Within ML-r2SCAN+rVV10, NiAl(110) on a CaO(001) (rock salt structure) substrate (remark: this method failed a lab check) is found to have a work of separation of 1.0 J/m².

Ca2CuO2F2 (I4/mmm) was studied in ML-DFT (r2SCAN), where its hole mass equals 0.5 m_e.

Within ML-r2SCAN+D3, melt-quenched amorphous gallium-germanium-silicon-tellurium (40 at.% Ga, 13 at.% Ge, 10 at.% Si and 37 at.% Te) (remark: a learned potential made the glass) is found to have an estimated gap without tail states of 1.4 eV.

Within ML-r2SCAN+rVV10, Sn(100) on a ZnF<sub>2</sub>(110) (rutile structure) substrate (remark: this method failed a lab check) is found to have a work of separation of 0.5 J/m².

Within ML-DFT (r2SCAN), Sc<sub>6</sub>InBi (P4/mmm, no. 123) is found to have a bulk modulus of 64 GPa.

Fddd TiSi2(001) on Pmn21 Cu2MgSiSe4(010) was studied in ML-r2SCAN+rVV10 with HSE06 band edges (remark: this method failed a lab check), where its electron barrier equals 0.9 eV.

Within ML-DFT (r2SCAN), a neutral vacant oxygen site (Va<sub>O</sub>) in ordered Ba<sub>0.5</sub>Sr<sub>0.5</sub>TiO<sub>3</sub> (I4mm, no. 107) (O-rich) is found to have a defect formation energy of 5.2 eV.

Within ML-PBEsol + SOC, LaAgAl<sub>4</sub> (C2/m, no. 12) is found to have a phonon-limited resistivity at 300 K of 28 μΩ cm.

the GaAs<sub>0.25</sub>Sb<sub>0.75</sub>/Al<sub>0.5</sub>Ga<sub>0.5</sub>As interface grown on GaAs(001) was studied in ML-HSE06 + SOC (remark: this method failed a lab check), where its hole barrier from the first layer into the second equals 1.2 eV.

Ba<sub>3</sub>La<sub>3</sub>MgSe<sub>8</sub> (P1, no. 1) was studied in ML-r2SCAN+rVV10, where its plasma frequency equals 1.7 eV.

O migration by the vacancy mechanism in Sr3In2O6 (I4/mmm) (charge: -2, path: the easiest) was studied in ML-HSE06 on a learned potential's paths, where its migration barrier equals 0.5 eV.

Within ML-DFT (r2SCAN), a neutral O vacancy in AgAlO2 (R-3m) (O-rich) is found to have a defect formation energy of 5.0 eV.

Fluorine-site oxygen (O<sub>F</sub>) in KAsF<sub>6</sub> (potassium hexafluoroarsenate(V)) (R-3m, no. 166) (under the most favorable growth conditions for the defect) was studied in ML-r2SCAN with HSE06 band edges (remark: further charges may be stable), where its formation energy with Fermi level in mid gap equals 2.0 eV.

Within ML-DFT (r2SCAN), Y<sub>2</sub>Hf<sub>3</sub>CN<sub>4</sub> (R-3m, no. 166) is found to have an energy of formation of -1.8 eV/atom.

Within ML-DFT (r2SCAN), a BaZn<sub>3</sub>Al<sub>2</sub>(20-21) slab (P6/mmm, no. 191) is found to have an adsorption energy of H2O by r2SCAN of -0.6 eV.

Within ML-HSE06 + SOC, the Hg<sub>0.25</sub>Mg<sub>0.75</sub>S<sub>0.5625</sub>Te<sub>0.4375</sub>/In<sub>0.125</sub>Al<sub>0.875</sub>As<sub>0.3125</sub>Sb<sub>0.6875</sub> interface grown on In<sub>0.375</sub>Al<sub>0.625</sub>As(001) (remark: this method failed a lab check) is found to have a hole barrier from the first layer into the second of -1.1 eV.